compound & symmetry & case & method & remark & result \\
\hline
TaCo3Cu3Ni & Cmmm & - & ML-DFT-r2SCAN & - & estimated bandgap energy 0.00 eV \\
LaZn4 on O-terminated diamond(111) & - & - & ML-r2SCAN with HSE06 band edges & this method failed a lab check & barrier height Φ$_{Bn}$ 4.27 eV \\
Y$_{6}$Ti$_{4}$CN$_{9}$ & P6$_{3}$/mmc, no. 194 & - & ML-DFT-r2SCAN & - & orientation-averaged linear expansion coefficient α(300 K) 8.0 ppm/°C \\
Fe$_{10}$Ge$_{2}$AsP$_{8}$Pd & P$\bar{3}$1c, no. 163 & - & ML-DFT-r2SCAN & without LO-TO splitting & highest optical phonon frequency at Γ 424 1/cm \\
TlTaS$_{3}$ & Pnma, no. 62 & point defect Pb$_{\mathrm{Tl}}$ & ML-r2SCAN with HSE06 band edges & further charges may be stable & (0/+) level relative to the valence band maximum 1.07 eV \\
CNS2F5 & P-1 & (110) surface, from the bulk band edges & ML-DFT-HSE06 & - & VBM depth below vacuum 8.03 eV \\
GeO(AsO3)2 & Cmc21 & at 300 K & ML-r2SCAN+rVV10 & - & κ$_{L}$ (isotopically pure) 4.6 W m⁻¹ K⁻¹ \\
KrF$_{2}$(101) grown on ScAlN$_{2}$(010) [wurtzite (10-10)], coincidence cell 2 & - & - & ML-r2SCAN+rVV10 with HSE06 band edges & - & hole barrier from KrF$_{2}$ into ScAlN$_{2}$ -1.65 eV \\
amorphous Ti79B14W7 oxide & - & - & ML-r2SCAN+rVV10 & a learned potential made the glass & energy of formation -3.08 eV atom⁻¹ \\
KAlF$_{4}$ & P$\bar{6}$2m, no. 189 & - & ML-DFT-r2SCAN & - & effective hole mass 10.9 m0 \\
AcZr$_{2}$N$_{3}$(001) & Immm, no. 71 & - & an ML model of the study of adsorption in HSE06+D4 (starting from r2SCAN's structures) & - & ΔE$_{ads}$(CO) at the HSE06-D4 level -2.10 eV \\
CaZn$_{2}$Sb$_{2}$ & P$\bar{3}$m1, no. 164 & point defect Sm$_{\mathrm{Ca}}$ & ML-DFT-HSE06 & further charges may be stable; 4f levels left out & (0/+) level relative to the valence band maximum 0.45 eV \\
Bi$_{3}$AlO$_{6}$(110) & Cmc2$_{1}$, no. 36 & - & an ML model of the study of adsorption in HSE06 (starting from r2SCAN's structures) & - & ΔE$_{ads}$(CO) at the HSE06 level -0.13 eV \\
PbYCuS3 & Pnma & (210) surface & ML-r2SCAN+rVV10 & - & surface energy per unit area 0.64 J/m2 \\
ordered CdTe$_{0.8}$S$_{0.2}$ & I$\bar{4}$m2, no. 119 & - & an ML model of an optimally tuned hybrid with spin-orbit coupling & - & estimated bandgap energy 1.53 eV \\
Na$_{3}$Ac$_{2}$BiS$_{6}$(11$\bar{2}$) & C2/m, no. 12 & from the bulk band edges & ML-r2SCAN+rVV10 & - & VBM depth below vacuum 5.20 eV \\
RhAu4 & I4/m & Au migration by the vacancy mechanism, path: the easiest & ML-r2SCAN on a learned potential's paths & - & barrier height for migration 0.66 eV \\
Y$_{3}$BiO$_{7}$ & P$\bar{1}$, no. 2 & - & ML-DFT-r2SCAN & - & effective hole mass 3.4 m0 \\
La$_{2}$Ta$_{8}$Co$_{3}$Ag$_{2}$Ir & P4, no. 75 & - & ML-DFT-r2SCAN & - & formation enthalpy -0.09 eV atom⁻¹ \\
Zr$_{4}$Nb$_{2}$C$_{5}$ & C222, no. 21 & single Nb ↔ Zr site swap, charge: 0 & ML-DFT-r2SCAN & - & site-exchange energy for two neighboring atoms 0.07 eV \\
Pb(111) contact to single-layer arsenene & - & - & ML-r2SCAN+rVV10 with HSE06 band edges & this method failed a lab check & barrier height Φ$_{Bn}$ 0.59 eV \\
Er2Cd3Al5 & P-4m2 & - & ML-DFT-r2SCAN & 4f levels left out & estimated bandgap energy 0.00 eV \\
Na$_{5}$MoO$_{5}$ & C2/m, no. 12 & - & ML-DFT-HSE06 & - & estimated bandgap energy 1.50 eV \\
CaAl$_{2}$Te$_{2}$Se$_{2}$ & Cccm, no. 66 & - & ML-DFT-r2SCAN & - & compression modulus 30.0 GPa \\